- GaCsAs4 [Pnma]: ML-r2SCAN+rVV10 m_h* 0.55 mₑ
- AcB3AuN5 [P-1]: ML-r2SCAN meta-GGA m_h* 0.92 mₑ
- Ga2Se2S [C2]: ML-r2SCAN meta-GGA m_h* 0.93 mₑ
- NaCsGeSe3 [C2/m]: ML-r2SCAN+rVV10 m_h* 2.02 mₑ
- ordered Ba0.5Sr0.5Zn3Se4 [Pca21]: ML-r2SCAN meta-GGA m_h* 1.02 mₑ
- La10Ba2O17 [P2/m]: ML-r2SCAN meta-GGA m_h* 4.8 mₑ
- ordered In0.5Ga0.5NbO4 [P-3m1]: ML-r2SCAN+U m_h* 3.05 mₑ
- CoNa3H6 [Pnma]: ML-r2SCAN meta-GGA m_h* 47 mₑ
- FeGeAsO6 [P3121]: ML-r2SCAN+rVV10 m_h* 6.9 mₑ
- Ca4K12As7PH4O32 [P21/c]: ML-r2SCAN meta-GGA m_h* 28.9 mₑ
- FeNaOS [C2/m]: ML-r2SCAN+rVV10 m_h* 2.24 mₑ
- ordered K1.5Rb1.5Np2PaO9 [P21]: ML-r2SCAN meta-GGA m_h* 11.6 mₑ
- ThNaRbF6 [P-3]: ML-r2SCAN meta-GGA m_h* 15.2 mₑ
- RbAg2YCl6 [R3]: ML-r2SCAN+rVV10 m_h* 2.70 mₑ
- TaCs5HSe4F [I4]: ML-r2SCAN+rVV10 m_h* 7.6 mₑ
- In2AlSb3O12 [P-1]: ML-r2SCAN meta-GGA m_h* 4.1 mₑ